Please note that all values here are machine-learned estimates of the indicated method's results, not actual calculations or measurements. Some random noise has been added.

The surrogate r2SCAN data give the interfacial dopant segregation energy for one oxygen atom in an interstitial position in the interfacial region of LaSi/Ge(001) (remark: an idealized interface) as -3.51 eV.
What does surrogate r2SCAN give for the dopant segregation energy (positive if the dopant prefers the semiconductor interior to every interface site) of a substitutional phosphorus atom at the interface of Ge(110) with an overlayer of Rh (remark: an idealized interface)? -1.2 eV.
We report the surrogate r2SCAN energy of segregation (dopant at the optimal interface site minus dopant in the semiconductor) for a single chromium interstitial at an interface site in the Al/SiGe(001) stack (remark: an idealized interface) as -2.7 eV.
The predicted segregation energy (best interface site versus semiconductor bulk, negative values favour pile-up) for hydrogen at an interstitial site placed at the Yb₃Si₅-on-SiGe(001) interface (remark: an idealized interface), using surrogate r2SCAN, is -1.19 eV.
